Estimated by a model fitted to DFT

Q: What does estimated r2SCAN+rVV10 give for Ni(111)/KBr(001) (rock salt structure) (remark: this method failed a lab check: a work of adhesion's change between two substrates)?
A: The separation work is 0.47 J m-2.

Q: What does estimated r2SCAN+rVV10 give for orthorhombic Ir$_2$Si(001)/η′-Cu$_6$Sn$_5$(110)?
A: The ideal work of separation (W$_{sep}$) is 2.92 J m-2.

Task: estimate the estimated r2SCAN+rVV10 result for I4/mmm Ca4Sb2O(001) on Pm-3m BaZrO3(100).
Answer: ideal work of separation (W$_{sep}$) 0.89 J m-2

Q: What does estimated r2SCAN+rVV10 give for hexagonal YB$_2$(10-11)/L10 NbIr(101)?
A: The ideal work of separation (W$_{sep}$) is 3.47 J m-2.

Q: What does estimated r2SCAN+rVV10 give for D03 LaMg$_3$(100)/bcc Nb(110)?
A: The ideal work of separation (W$_{sep}$) is 2.27 J m-2.

Q: What does estimated r2SCAN+rVV10 give for P2/c InTaO4(010) on Pm-3m BaSnO3(110)?
A: The ideal work of separation (W$_{sep}$) is 1.28 J m-2.

Task: estimate the estimated r2SCAN+rVV10 result for cubic SrTl(100)/orthorhombic BaPd(010).
Answer: ideal work of separation (W$_{sep}$) 1.16 J m-2

Q: What does estimated r2SCAN+rVV10 give for orthorhombic Mo$_2$C(101)/palmierite-type Ba$_3$V$_2$O$_8$(01-15) (remark: this method failed a lab check: work of separation)?
A: The ideal work of separation (W$_{sep}$) is 1.59 J m-2.

Task: estimate the estimated r2SCAN+rVV10 result for orthorhombic RuSb$_2$(010)/cubic NaCl(110).
Answer: ideal work of separation (W$_{sep}$) 0.26 J m-2

Task: estimate the estimated r2SCAN+rVV10 result for Ba(110)/KCl(110) (rock salt structure) (remark: this method failed a lab check: a work of adhesion's change between two substrates).
Answer: separation work 0.41 J m-2

Q: What does estimated r2SCAN+rVV10 give for Pd(111)/TiO$_2$(001) (brookite structure) (remark: this method failed a lab check: a work of adhesion's change between two substrates)?
A: The separation work is 1.16 J m-2.

Task: estimate the estimated r2SCAN+rVV10 result for Pm-3m RuAl(111) on I4/mmm NbPd3(112).
Answer: ideal work of separation (W$_{sep}$) 4.25 J m-2

Q: What does estimated r2SCAN+rVV10 give for Bi(0001) on YB2(10−11) (aluminium diboride structure) (remark: this method has passed no lab check, and failed one on pairs that react)?
A: The separation work is 1.26 J m-2.

Task: estimate the estimated r2SCAN+rVV10 result for orthorhombic ZrSi(010)/rhombohedral SrCN$_2$(11-20) (remark: this method failed a lab check: work of separation).
Answer: ideal work of separation (W$_{sep}$) 0.67 J m-2

Task: estimate the estimated r2SCAN+rVV10 result for orthorhombic PtGe(001)/hexagonal Li$_3$P(0001) (remark: this method failed a lab check: work of separation).
Answer: ideal work of separation (W$_{sep}$) 1.29 J m-2

Task: estimate the estimated r2SCAN+rVV10 result for monoclinic CuAl(001)/tetragonal V$_8$N(100).
Answer: ideal work of separation (W$_{sep}$) 3.94 J m-2

Q: What does estimated r2SCAN+rVV10 give for hcp Os(0001)/cubic KMgF$_3$(100) (remark: this method failed a lab check: work of separation)?
A: The ideal work of separation (W$_{sep}$) is 0.64 J m-2.

Task: estimate the estimated r2SCAN+rVV10 result for marcasite-type CuSe$_2$(010)/hexagonal Re(0001).
Answer: ideal work of separation (W$_{sep}$) 2.43 J m-2

Q: What does estimated r2SCAN+rVV10 give for anti-ThCr2Si2-type Gd$_2$BiO$_2$(101)/cubic TmAu(110)?
A: The ideal work of separation (W$_{sep}$) is 1.72 J m-2.

Q: What does estimated r2SCAN+rVV10 give for Pm-3n Nb3Ge(100) on Fm-3m KF(100) (remark: this method failed a lab check: work of separation)?
A: The ideal work of separation (W$_{sep}$) is 0.79 J m-2.

Q: What does estimated r2SCAN+rVV10 give for tetragonal MnIr(110)/cubic ZrO$_2$(111) (remark: this method failed a lab check: work of separation)?
A: The ideal work of separation (W$_{sep}$) is 1.53 J m-2.

Q: What does estimated r2SCAN+rVV10 give for AuCu3-type TmIn$_3$(110)/cubic ScSe(100)?
A: The ideal work of separation (W$_{sep}$) is 1.13 J m-2.

Task: estimate the estimated r2SCAN+rVV10 result for Sn(100) on Si-ended La2SiO5(010) (X1 oxyorthosilicate structure) (remark: this method failed a lab check: a work of adhesion's change between two substrates).
Answer: separation work 0.47 J m-2

Q: What does estimated r2SCAN+rVV10 give for cubic ScAuSn(110)/orthorhombic Ta$_3$N$_5$(023)?
A: The ideal work of separation (W$_{sep}$) is 1.73 J m-2.